Q: What does ML-r2SCAN with hybrid band edges give for the interface between a-B2O3 and gallium nitride (remark: a learned potential made the glass; this method failed a lab check)?
A: The conduction band offset (CBO, B2O3 minus GaN) is 4.70 eV.

Task: estimate the ML-r2SCAN with hybrid band edges result for the interface between a-Ho0.6Al0.4O1.5 and 1L-MoS2 (remark: a learned potential made the glass; this method failed a lab check; 4f levels left out).
Answer: conduction band offset (CBO, Ho0.6Al0.4O1.5 minus MoS2) 3.22 eV

Task: estimate the ML-r2SCAN with hybrid band edges result for the interface between a-Sc0.8Zr0.2O1.6 and germanium (remark: a learned potential made the glass; this method failed a lab check).
Answer: conduction band offset (CBO, Sc0.8Zr0.2O1.6 minus Ge) 2.55 eV

Q: What does ML-r2SCAN with hybrid band edges give for the interface between a-Dy0.7Ti0.3O1.65 and gallium nitride (remark: a learned potential made the glass; this method failed a lab check; 4f levels left out)?
A: The conduction band offset (CBO, Dy0.7Ti0.3O1.65 minus GaN) is 1.33 eV.

Q: What does ML-r2SCAN with hybrid band edges give for the interface between a-Zn0.9Hf0.1O0.67N0.29 and gallium nitride (remark: a learned potential made the glass; this method failed a lab check)?
A: The conduction band offset (CBO, Zn0.9Hf0.1O0.67N0.29 minus GaN) is -0.58 eV.

Q: What does ML-r2SCAN with hybrid band edges give for the interface between a-SmLuO3 and silicon (remark: a learned potential made the glass; this method failed a lab check; 4f levels left out)?
A: The conduction band offset (CBO, SmLuO3 minus Si) is 1.63 eV.

Q: What does ML-r2SCAN with hybrid band edges give for amorphous Ti0.6Sc0.4O1.8 on monolayer WS2 (remark: a learned potential made the glass; this method failed a lab check)?
A: The conduction band offset (CBO, Ti0.6Sc0.4O1.8 minus WS2) is 0.63 eV.

Q: What does ML-r2SCAN with hybrid band edges give for amorphous Si0.9Dy0.1O1.95 on InGaAs2 (remark: a learned potential made the glass; this method failed a lab check; 4f levels left out)?
A: The conduction band offset (CBO, Si0.9Dy0.1O1.95 minus InGaAs2) is 4.43 eV.

Task: estimate the ML-r2SCAN with hybrid band edges result for the interface between a-Ta0.8Y0.2O2.3 and gallium nitride (remark: a learned potential made the glass; this method failed a lab check).
Answer: conduction band offset (CBO, Ta0.8Y0.2O2.3 minus GaN) 1.41 eV

Task: estimate the ML-r2SCAN with hybrid band edges result for amorphous Hf0.6Sn0.4O1.37N0.15 on GaN (remark: a learned potential made the glass; this method failed a lab check).
Answer: conduction band offset (CBO, Hf0.6Sn0.4O1.37N0.15 minus GaN) 0.38 eV

Q: What does ML-r2SCAN with hybrid band edges give for the interface between a-Hf0.8Si0.2O1.71N0.19 and InAlAs2 (remark: a learned potential made the glass; this method failed a lab check)?
A: The conduction band offset (CBO, Hf0.8Si0.2O1.71N0.19 minus InAlAs2) is 1.88 eV.

Task: estimate the ML-r2SCAN with hybrid band edges result for the interface between a-Nb0.6Sc0.4O1.8N0.2 and gallium phosphide (remark: a learned potential made the glass; this method failed a lab check).
Answer: conduction band offset (CBO, Nb0.6Sc0.4O1.8N0.2 minus GaP) 0.23 eV